# Machine-learning estimates for real and hypothetical materials (not first-principles results)

| formula | symmetry | case | method | remark | result |
|---|---|---|---|---|---|
| bradaczekite (As₃Cu₄NaO₁₂) | - | Na–Cu antisite pair, charge: 0 | ML-r2SCAN meta-GGA | - | energy cost of swapping two nearby atoms 1.3 eV |
| TaC/GaSb(100) stack | - | - | ML-r2SCAN meta-GGA | - | interfacial energy 1.6 J m-2 |
| 1L-MoSe₂–amorphous Sn₀.₇Ta₀.₃O₂.₁₅ interface | - | - | ML-r2SCAN with hybrid band edges | a learned potential made the glass; this method failed a lab check | conduction band offset of Sn₀.₇Ta₀.₃O₂.₁₅ with respect to MoSe₂ -0.8 eV |
| Ca6NiAu2 | Immm | Ni and Au on each other's sites, charge: 0 | ML-r2SCAN meta-GGA | - | energy cost of swapping two nearby atoms 0.3 eV |
| rhombohedral titanium niobium oxide TiNbO₃ | R3̄ | - | ML-r2SCAN+U | - | predicted bandgap energy 0.5 eV |
| tetragonal ordered In₀.₅Al₀.₅Sb | I4̄2d | Mg substituting for Al (MgAl), in the growth that favours it most | ML-r2SCAN+rVV10 with HSE06 band edges | further charges may be stable | formation energy with the Fermi level at midgap 0.1 eV |
| amorphous SiO₂/HfO₂ with a dipole layer of Ac oxide (3.6×10¹⁴ cations/cm²) | - | - | ML-r2SCAN meta-GGA | a learned potential made the glass; this method failed a lab check; the HfO2 is largely crystalline | threshold voltage shift -0.60 V |
| K3AmH6Ru2Br2F8 | P-1 | - | ML-HSE06 hybrid DFT | - | ε∞ 2.6 |
| tetragonal copper zinc germanium sulfide | I4̄ | - | ML-r2SCAN meta-GGA | - | average linear thermal expansivity at room temperature 10 ppm/K |
| triclinic beryllium indium aluminum selenide BeInAlSe₄ | P1 | - | ML-HSE06 hybrid DFT | - | predicted bandgap energy 2.8 eV |
| tetragonal sodium gold sulfide NaAuS (101) surface | P4₂/nmc | - | ML-r2SCAN meta-GGA | - | surface energy per unit area 0.3 J m-2 |
| monoclinic potassium silver zirconium telluride KAgZrTe₃ | P2₁/m | - | ML-HSE06 hybrid DFT | - | predicted bandgap energy 0.6 eV |
| orthorhombic barium magnesium oxide Ba₃MgO₄ | Cmmm | Ba interstitial (Baᵢ) | ML-HSE06 hybrid DFT | further charges may be stable | charge-state transition level (1+/0) referenced to the VBM 3.3 eV |
| monoclinic Ag₂GeS₃ | Cc | Ge interstitial (Geᵢ), in the growth that favours it most | ML-r2SCAN with HSE06 band edges | further charges may be stable | formation energy with the Fermi level at midgap 1.8 eV |
| a-Si-Ta-La-O-N (cation ratio Si:Ta:La = 70:19:11, N/(N+O) = 0.35) | - | - | ML-r2SCAN meta-GGA | a learned potential made the glass | formation energy E_f -2.3 eV/atom |
| Li4Ag2AlSn2BS10 | P2221 | (111) surface | ML-r2SCAN meta-GGA | - | surface energy per unit area 0.5 J m-2 |
| triclinic KMo₂O₈Sb | P1̄ | - | ML-HSE06 hybrid DFT | - | formation energy -1.9 eV/atom |
| KLiSn2F3Cl3 | R3 | - | ML-r2SCAN meta-GGA | - | ε_elec from r2SCAN 3.0 |
| tetragonal magnesium cadmium zinc selenide Mg₂CdZnSe₄ | I4̄2m | at 300 K | ML-r2SCAN meta-GGA | - | isotopically pure lattice thermal conductivity 8 W/(m·K) |
| Sr6PN2 | R-3 | - | ML-r2SCAN+rVV10 | - | shear modulus 12 GPa |
| orthorhombic intermetallic BaMg₅Au₃ | Cmcm | - | ML-r2SCAN meta-GGA | - | compression modulus 50 GPa |
| tetragonal intermetallic FeRuPd₂Al₄ (110) surface | P4/mmm | - | ML-r2SCAN meta-GGA | - | Ead of O using r²SCAN -1.0 eV |
| rhombohedral GeO₃Te₄Y₈ | R3̄m | - | ML-r2SCAN+rVV10 | - | unscreened plasma frequency 2.4 eV |
| cubic intermetallic MoFe₄Mn | F4̄3m | - | ML-r2SCAN meta-GGA | - | unscreened plasma frequency 3.2 eV |
| Na3Al2Zn3InS9 | P3m1 | at 300 K | ML-r2SCAN+rVV10 | - | isotopically pure lattice thermal conductivity 3 W/(m·K) |
| rhombohedral copper(I) thiocyanate | R3m | H interstitial defect (Hᵢ) | an ML model of the study of a defect (r2SCAN, against HSE06's band edges, with one trapped carrier's self-interaction removed) | further charges may be stable | mid-gap defect formation energy in the most favourable chemical-potential limit 0.8 eV |
| cubic intermetallic Ca₁₂Pd₆Al | Im3̄ | - | ML-r2SCAN meta-GGA | - | unscreened plasma frequency 2.2 eV |
| monoclinic CrS₄Sb (313̄) surface | C2/m | from the bulk band edges | ML-HSE06 hybrid DFT | - | ionization energy 6.5 eV |
| rhombohedral intermetallic MnGaSnRh (011̄2) surface | R3̄m | - | ML-RPBE | - | DFT-RPBE adsorption energy E_ads of N 0.5 eV |
| CoTcAs2O6 | C2/c | - | ML-r2SCAN+U+rVV10 | - | formation energy -1.4 eV/atom |
| CuH9C5I2N4 | P-1 | (010) surface | ML-r2SCAN+rVV10 | - | surface energy per unit area 0.2 J m-2 |
| orthorhombic Ge₂LaRh₄RuZr₅ | Amm2 | - | ML-r2SCAN meta-GGA | - | formation energy -0.8 eV/atom |